Approximate values from a learned model for real and hypothetical materials (not first-principles results):

Compound & Symmetry & Theory & Imaginary part of the relative permittivity at 633 nm \\
\hline
CaPr$_3$ & Pm$\bar{3}$m & ML-r²SCAN & 16.8 \\